## Rb3TeS2 in P-62m
ML-r2SCAN+rVV10 results
elastic shear modulus: 7.2 GPa

## Ba2GeTe3Se4 in Fd-3m
ML-r2SCAN+rVV10 results
elastic shear modulus: 13.0 GPa

## triclinic Nb1 Sn2 Y1 in P-1
ML-r2SCAN results
elastic shear modulus: 39.3 GPa

## InGa3N4 in P-43m
ML-r2SCAN+rVV10 results
elastic shear modulus: 93 GPa

## Al4ZnReNi3W2 in Cmmm
ML-r2SCAN results
elastic shear modulus: 103 GPa

## tetragonal La1 Nb1 Sr2 in P4/mmm
ML-r2SCAN results
elastic shear modulus: 12.7 GPa

## ZrAl12O3 in Cmm2
ML-r2SCAN results
elastic shear modulus: 50 GPa

## tetragonal Al1 Cr1 Pt1 Sc2 in P4/mmm
ML-r2SCAN results
elastic shear modulus: 53 GPa

## orthorhombic O16 Sn7 Ti1 in Fdd2
ML-r2SCAN results
elastic shear modulus: 96 GPa

## triclinic Mg1 Mn3 O5 Sr1 in P-1
ML-PBEsol results
elastic shear modulus: 59 GPa

## tetragonal Pd28 Pu1 Sb2 Sn4 in P4_2/mmc
ML-r2SCAN results
elastic shear modulus: 53 GPa

## monoclinic Cu1 Ga3 Ni6 Pt1 Rh3 in Pm
ML-r2SCAN results
elastic shear modulus: 78 GPa

## monoclinic Hf1 Nb1 O5 in C2/c
ML-r2SCAN results
elastic shear modulus: 50 GPa

## orthorhombic Ba1 Hg2 Pd1 in Cmcm
ML-r2SCAN results
elastic shear modulus: 15.3 GPa

## trigonal Ag2 Se5 Ta6 in P-3m1
ML-LDA results
elastic shear modulus: 32.8 GPa

## Be7Ni14SnF46 in P-31m
ML-r2SCAN results
elastic shear modulus: 46.3 GPa

## Ti4MnIn2Ga in Pmmm
ML-r2SCAN results
elastic shear modulus: 52 GPa

## rhombohedral La6 Ni2 Rh1 in R3
ML-r2SCAN+rVV10 results
elastic shear modulus: 10.3 GPa

## hexagonal Ga3 Np1 in P-62m
ML-r2SCAN results
elastic shear modulus: 51 GPa

## Ta2Ti2CrCu3 in P4/mmm
ML-r2SCAN results
elastic shear modulus: 59 GPa

## C7Cl13B3 in P-1
ML-r2SCAN+rVV10 results
elastic shear modulus: 5.0 GPa

## tetragonal Co2 Mn5 Ti1 in I4/mmm
ML-r2SCAN results
elastic shear modulus: 83 GPa

## ScMg15 in P-6m2
ML-r2SCAN results
elastic shear modulus: 20.6 GPa

## Sr6TiZn6Ni5 in P-6m2
ML-r2SCAN results
elastic shear modulus: 18.0 GPa